Values estimated by a neural network for possibly hypothetical materials (not first-principles results):

Crystal; Symmetry; Case; Method; Remark; Result
Li2ZrGeS4; P2/m; S and Zr on each other's sites, charge: 0; ML-r²SCAN+rVV10; -; energy to exchange two nearby atoms 5.25 eV
La5Mg4Zn; P4/mmm; -; ML-r²SCAN; -; shear modulus 20.7 GPa
β-AlGaO3/β-Al1.5In0.25Ga0.25O3 interface grown on β-Al1.25In0.5Ga0.25O3(−201); -; -; an ML model of a dielectric-dependent hybrid+SOC; this method failed a lab check; electron barrier from the first layer into the second 0.21 eV
CeAl; Pm-3m; (110) surface; ML-r²SCAN; -; surface energy 1.02 J/m²
amorphous Mo0.62Ni0.29Nb0.09; -; -; ML-r²SCAN; a learned potential made the glass; formation energy 0.20 eV/atom
Hf3N2; C2/m; -; ML-r²SCAN; -; predicted band gap 0.00 eV
Rb2ZnSiO4; F-43m; -; ML-G0W0 with spin-orbit coupling; -; predicted band gap 6.33 eV
silicon nitride; Fd-3m; -; ML-r²SCAN; -; mean lattice thermal conductivity with one isotope of each element at 300 K by the Boltzmann equation in r2SCAN 116 W/(m K)
Cmme Pb2OClF(001) on Pnma Ca2SiO4(100); -; -; ML-r²SCAN+rVV10; this method failed a lab check; work of separation 0.86 J/m²
Nb3GaC; Cmcm; (130) surface; ML-RPBE; -; adsorption energy of O by RPBE -2.17 eV
NbCo7 (111) surface; Fm-3m; -; an ML model of the study of adsorption in HSE06+D4 (starting from r²SCAN's structures); -; adsorption energy of H by HSE06+D4 -0.96 eV
SrHfO3/BaxPb1−xHfO3 (x = 0.5) interface grown on SrSnO3(001); -; -; an ML model of a dielectric-dependent hybrid+SOC; this method failed a lab check; electron barrier from the first layer into the second -1.32 eV